Estimated by a model fitted to DFT

With ML-HSE06, we obtain for Mo on Hf's site next to a vacancy of O in HfO2 (Pca21) an Eb for Mo_Hf^2+ + Va_O^2+ → (Mo_Hf-Va_O)^4+ (isolated defects minus complex) of -0.33 eV.